| compound | symmetry | case | theory | enthalpy of solution from the pure element [eV] |
|---|---|---|---|---|
| Mo | Im-3m | dilute Ti solute | ML-r²SCAN | -0.98 |